Estimates, from a fitted model

# ML-estimated bandgap [electron volts]; ML-estimated enthalpy of formation [eV/atom]; ML-estimated thermal conductivity [W/(m K)]; ML-estimated bulk modulus [gigapascals]; ML-estimated zero-frequency dielectric constant
Cr0.8Fe0.2PSe3 = 1.02 -0.40 3.17 34.7 12.1
TaNi3O4 = 1.94 -1.66 7.1 174 14.2
NiHf2(ON)2 = 1.90 -2.16 5.8 192 19.8
SrMo2S2O11 = 2.96 -1.94 1.78 38.3 10.3
CsAlTe2 (I-42d) = 2.94 -0.99 1.17 15.0 7.8
K2TeS4 = 2.19 -0.72 0.96 16.8 10.0
K2In2SiSe6 (No. 9) = 2.49 -0.95 0.74 20.4 9.3
Na2In0.06Ga1.94SnS6 = 2.72 -0.97 1.33 24.6 8.4
Ba2GdInSe4.85S0.15 = 2.29 -1.84 0.74 42.8 14.9
Dy0.06Gd1.94MgO4 = 5.67 -3.57 2.68 136 19.5
Ge0.5Sn0.5S = 1.37 -0.46 1.09 39.6 24.9
RbHgAsSe3 = 1.83 -0.54 0.426 18.6 13.8
Tm0.29Lu0.71VO4 = 3.65 -3.14 6.2 142 10.9
LaMg3P3 = 1.12 -1.06 3.38 59 19.3
Ca2Se0.01S0.99O5 = 6.21 -2.72 2.07 69 9.0
KCdAs = 0.43 -0.50 2.52 31.3 13.9
GeSbTe = 0.50 -0.12 1.75 32.3 27.5
Tb3NbO7 (Fm-3m) = 3.71 -3.63 0.97 140 25.8
O0.94S0.06B2 = 3.49 -1.25 25.2 102 6.7
Sb6Be(SnSe7)2 = 0.93 -0.36 0.58 32.9 69
Cu1.63Ag0.37ZnSnSe4 = 0.99 -0.48 1.95 59 12.3
NiClBr (R-3m) = 2.89 -0.88 2.99 21.4 5.4
NaTlTe2 = 0.71 -0.52 0.70 20.3 22.9
Zr0.07Ti0.93S3 = 1.06 -1.28 3.28 47.7 13.4
GaAs0.99N0.01 = 1.31 -0.40 22.2 74 13.0
LiCs2DyCl6 = 7.37 -2.50 0.69 22.7 8.4
Sm3BS2.92Se0.08O3 = 2.49 -2.87 1.95 97 16.7
BeSe0.96S0.04 = 3.91 -0.95 43.2 89 7.5
OsSbS0.9O0.1 = 1.04 -0.34 7.4 152 23.7
SrDyNiSe3 = 1.31 -1.69 1.33 54 14.6
GdV4Cu3O12 = 0.40 -2.22 2.85 223 47.0
Zn1.1Fe0.04Ga1.76Ge0.1O4 = 4.22 -2.13 7.3 185 10.3